ML-DFT (r2SCAN) predicts that Ga2Ag2As [I4/mmm, #139] has an imaginary dielectric function ε_2 (interband only) at 0.75 eV of 33. ML-DFT (r2SCAN) gives MnCrSb2 [P-6m2, #187] an imaginary dielectric function ε_2 (interband only) at 0.75 eV of 27. ML-DFT (r2SCAN) predicts that Rh3Cu3ZnPa5Sc3 [P3m1, #156] has an imaginary dielectric function ε_2 (interband only) at 0.75 eV of 70. ML-DFT (r2SCAN) gives Ni3YAs2 [P6/mmm, #191] an imaginary dielectric function ε_2 (interband only) at 0.75 eV of 38.